* Bi4TeS5 (C2/m): ML-r2SCAN and r2SCAN+rVV10 optical permittivity ε_opt 18
* a-Zn38.7In9.1O52.3: ML-r2SCAN+rVV10 (remark: a learned potential made the glass) per-atom formation energy -1.6 eV per atom
* Er2F15In2Ir3S3 (P63/m): ML-r2SCAN+rVV10 effective mass (holes) 5 m₀
* Tl(0001) on LaGaO3(010) (orthorhombic perovskite structure): ML-r2SCAN+rVV10 (remark: this method failed a lab check) ideal work of separation 1.4 J/m²
* AsGa (F-43m), O atom occupying an As lattice site: ML-r2SCAN with HSE06 band edges (remark: further charges may be stable) (0/−1) level relative to the valence band maximum 1.0 eV
* a-Si16.6Ge13.2Sr3.1La1.7O65.3: ML-HSE06 (remark: a learned potential made the glass) predicted Eg including tail states 5.2 eV
* AlCl7F10K2Rb2Zr2 (P-1), at a temperature of 300 K: ML-r2SCAN lattice thermal conductivity without isotope scattering 0.5 W/m-K
* R-3m LiRhO2(10-14) on Fd-3m C(110): ML-r2SCAN+rVV10 with HSE06 band edges valence band lineup (LiRhO2 measured from C) 0.1 eV
* Ag3Pt2Sc3 (P-62m): ML-r2SCAN unscreened plasma frequency 3.9 eV
* IrLi2NaO4 (P-1): ML-r2SCAN effective mass (holes) 8 m₀
* In0.0625Ga0.9375Sb/GaAs heterostructure, pseudomorphic on InP(001): ML-HSE06 + SOC (remark: this method failed a lab check) conduction band lineup (GaAs measured from In0.0625Ga0.9375Sb) -0.6 eV
* GeKS3Y (P21/m): ML-r2SCAN+rVV10 compression modulus 35 GPa
* CuCrHfS4 (Cm): ML-r2SCAN+rVV10 predicted E_gap 0.8 eV
* Hf2N2Se (P63/mmc), Fe atom occupying a Hf lattice site: ML-HSE06 (remark: further charges may be stable) (0/−1) level relative to the valence band maximum 0.0 eV
* B2Ba3Ga2O11Ti (P-1): ML-r2SCANh predicted E_gap 4.7 eV
* Co6Cr4FeNi6 (P-4m2): ML-r2SCAN unscreened plasma frequency 3.2 eV